Machine-learning estimates, not calculations

formula	method	remark	work of separation [J/m²]
lithium triborate (100) covered by pentaniobium trisilicide (110)	ML-estimated r2SCAN+rVV10	this method failed a lab check: work of separation	1.23
niobium(110) bonded to fluorite-type lead fluoride (110)	ML-estimated r2SCAN+rVV10	this method failed a lab check: a work of adhesion's change between two substrates	1.34
potassium telluride (110) covered by cubic strontium zirconate (110)	ML-estimated r2SCAN+rVV10	-	0.77
Ba3SnO(110) covered by niobium gallium carbide (10-10)	ML-estimated r2SCAN+rVV10	-	1.01